Machine-learning estimates, not calculations

1. 3R-CuCrO2(1-102)/tetragonal Ba3TiS5(001): estimated r²SCAN+rVV10 ideal work of separation (W_sep) 1.04 J m⁻²
2. hexagonal Nb3Se4(10-10)/cubic LaTe(100): estimated r²SCAN+rVV10 ideal work of separation (W_sep) 1.03 J m⁻²
3. hexagonal Hf5Ge3(0001)/trigonal TiTe2(0001): estimated r²SCAN+rVV10 ideal work of separation (W_sep) 1.8 J m⁻²
4. tetragonal Ir3Si(101)/rhombohedral Ni3C(10-14): estimated r²SCAN+rVV10 ideal work of separation (W_sep) 4.32 J m⁻²
5. tetragonal YSi2(001)/hexagonal NiSb(10-11): estimated r²SCAN+rVV10 ideal work of separation (W_sep) 2.77 J m⁻²
6. D8m W5Si3(100)/cubic BAs(110): estimated r²SCAN+rVV10 (remark: this method failed a lab check: work of separation) ideal work of separation (W_sep) 1.86 J m⁻²
7. Cu(111)/TiO2(001) (anatase type) interface: estimated r²SCAN+rVV10 (remark: this method failed a lab check: a work of adhesion's change between two substrates) separation work 1.07 J m⁻²
8. MgCu2-type NdPt2(110)/orthorhombic Ti6Ge5(010): estimated r²SCAN+rVV10 ideal work of separation (W_sep) 3.53 J m⁻²